ML estimates for known or invented materials.

[ML-DFT-r2SCAN] calcium pyroborate in P21/c: ν of the strongest IR band = 1329 1/cm
[ML-DFT-r2SCAN] Cs5SiO4(OH) in Cmc21: ν of the strongest IR band = 854 1/cm
[ML-r²SCAN+rVV10 and r²SCAN] Bi3 In1 Se6 in R3m: ν of the strongest IR band = 81 1/cm
[ML-r²SCAN+U and HSE06] Cl6 F1 Mn1 Na4 in I-4m2: ν of the strongest IR band = 304 1/cm
[ML-r²SCAN+U and HSE06] Ba2 Cl2 Ni1 O10 W4 in P-1: ν of the strongest IR band = 604 1/cm
[ML-r²SCAN+rVV10 and HSE06] Ba4Sb2S in I-42d: ν of the strongest IR band = 127 1/cm
[ML-DFT-r2SCAN] Al2CS in R-3m: ν of the strongest IR band = 650 1/cm
[ML-r²SCAN+U+rVV10 and HSE06] Cl6 Mn1 Tl4 in P4/mnc: ν of the strongest IR band = 125 1/cm